Estimates, from a fitted model

Columns: ML-estimated forbidden gap [eV]; ML-estimated shear modulus G [GPa]
ZnGeSe₃ is 2.14 18.3
Zn₂.₁₆Mn₀.₈₄O₄ is 2.07 58
monoclinic RbH₃C₂S₃ (P2₁/c, monoclinic) is 3.85 5.8
BaLu₁.₆Er₀.₄S₄ is 2.69 35.7
Cu₂Zn₀.₆₆Cd₀.₃₄GeS₄ is 2.08 31.8
SeH₂ is 4.24 4.39
Ni₀.₁Hg₀.₉Se is 0.81 14.7
GeOsS is 1.22 114
DyFe₀.₂₅In₀.₇₅O₃ is 2.91 71
Sr3FeSe4Br is 1.32 18.9
KSnP is 1.06 18.5
Na3GaP0.6As1.4 is 1.25 17.6
NdLiP₂H₂O₆ is 6.96 27.6
Al₀.₇₉Ga₀.₂₁N is 5.29 124
MgS0.02O0.98 is 7.49 128
KGe₂BiO₆ is 3.52 29.9
Cs₃Sb₁.₈₇Bi₀.₁₃Br₉ is 2.48 7.2
FeSiSe₃ is 1.41 19.6
NbPO is 1.05 100
Au0.99Ag0.01Se is 0.76 13.3
Ho4AlSbS9 is 2.16 31.9
LaGdSe₃ is 1.43 30.8
VHN₂ is 1.73 42.7
AgBr0.8Cl0.2 is 2.57 8.5
Dy₀.₉₆Nd₀.₀₄H₃O₃ is 5.60 35.5
SnMgF₆ is 7.76 30.5
NaNb₂PO₀.₀₅S₉.₉₅ is 1.76 12.5
NiRb₂Cl₂I₂ is 1.78 6.2
WSe₁.₈S₀.₂ is 1.66 38.4
FeGa₂.₃Al₀.₇ is 0.33 71
SnK₂S₃ is 2.84 8.9
NdSb0.3Te1.7 is 0.52 29.1